Surrogate-model predictions

We ran estimated HSE06 on Mn on Hf's site next to Na on Zr's site in HfZrO4 (Pc) (an ordered alloy) (remark: shallow levels aren't counted) and found that its (0/-) level relative to the valence band maximum is 1.14 eV.
We ran ML-estimated HSE06 on a nearest-neighbor Fe_{Ga}–La_{Ga} pair in hexagonal GaN (remark: shallow levels aren't counted) and found that its (+/0) level relative to the valence band maximum is 0.49 eV.
When Cl on Te's site next to interstitial K in zinc-blende CdTe (F-43m) is calculated with ML-HSE06 (remark: shallow levels aren't counted), the (2+/0) level relative to the valence band maximum is 1.39 eV.
We ran surrogate HSE06 on a pair made of a Li-on-Si substitution and an interstitial vanadium atom in N2OSi2 (Cmc21) and found that its binding energy Eb for Li_{Si}[2-] + vanadium_{i}[+] → (Li_{Si}–vanadium_{i})[-] (energy cost of separating the pair) is 3.64 eV.
We ran surrogate HSE06 on Li on Al's site next to Ti on Al's site in α-Al2O3 (R-3c) (remark: shallow levels aren't counted) and found that its (+/0) level relative to the valence band maximum is 0.82 eV.
When migration of the Mg_{C}–v_{C} pair in C (Fd-3m) (diamond-cubic, -4 charge state) is calculated with estimated r²SCAN, the migration barrier is 7.15 eV.
We ran surrogate HSE06 on Re on C's site next to Se on Si's site in 4H-SiC (P63mc) and found that its binding energy Eb for Re_{C}[+] + Se_{Si}[0] → (Re_{C}–Se_{Si})[+] (energy cost of separating the pair) is 1.74 eV.
We ran estimated r²SCAN on diffusion of interstitial Mn in AlLaO3 (R-3c) (rhombohedral, +1 charge state) and found that its migration barrier is 1.47 eV.
When a nearest-neighbor C_{O}–Mg_{Y} pair in cubic O3Y2 (Ia-3) is calculated with estimated HSE06 (remark: shallow levels aren't counted), the (5+/3+) level relative to the valence band maximum is 2.39 eV.
We ran ML-HSE06 on a nearest-neighbor B_{Si}–Re_{Si} pair in quartz (O2Si) (P3221) (remark: shallow levels aren't counted) and found that its (+/0) level relative to the valence band maximum is 2.42 eV.
When a nearest-neighbor Na_{i}–Na_{i} pair in c-Si is calculated with estimated HSE06, the binding energy Eb for Na_{i}[+] + Na_{i}[+] → (Na_{i}–Na_{i})[2+] (energy cost of separating the pair) is -0.36 eV.
We ran ML-predicted HSE06 on Be on Hf's site next to W on Hf's site in HfO2 (Pca21) and found that its binding energy Eb for neutral defects (energy cost of separating the pair) is 4.97 eV.